{"compound": "Fe₇Sn₄", "space_group": "#194", "method": "ML-r2SCAN", "predicted band gap [eV]": 0.00}